Machine-learning estimates, not calculations

With surrogate r2SCAN+rVV10, we obtain for RbF (100) [Fm-3m] on Sm2O2Te (103) [I4/mmm] an ideal work of separation (W_sep) of 0.5 J m⁻².
Calculations on Fm-3m Co2MnSi(211) on Cmcm ZrSi(010) with surrogate r2SCAN+rVV10 yield an ideal work of separation (W_sep) of 3.4 J m⁻².
Calculations on Ba3SnO (111) [Pm-3m] on SnS2 (0001) [P-3m1] with surrogate r2SCAN+rVV10 (remark: this method failed a lab check: work of separation) yield an ideal work of separation (W_sep) of 1.5 J m⁻².
With surrogate r2SCAN+rVV10, we obtain for Ta2B (001) [I4/mcm] on LiI (110) [Fm-3m] (remark: this method failed a lab check: work of separation) an ideal work of separation (W_sep) of 0.8 J m⁻².
Calculations on Sc5Ge3 (10-10) [P63/mcm] on ZnAl2O4 (110) [Fd-3m] with surrogate r2SCAN+rVV10 (remark: this method failed a lab check: work of separation) yield an ideal work of separation (W_sep) of 2.5 J m⁻².
With surrogate r2SCAN+rVV10, we obtain for Fm-3m CaS(100) on I-43m Li3NbO4(110) an ideal work of separation (W_sep) of 0.8 J m⁻².
Calculations on SrTl (111) [Pm-3m] on NiPS3 (001) [C2/m] with surrogate r2SCAN+rVV10 (remark: this method failed a lab check: work of separation) yield an ideal work of separation (W_sep) of 1 J m⁻².
With surrogate r2SCAN+rVV10, we obtain for Fm-3m ThGe(100) on F-43m YNiSb(100) (remark: this method failed a lab check: work of separation) an ideal work of separation (W_sep) of 2.6 J m⁻².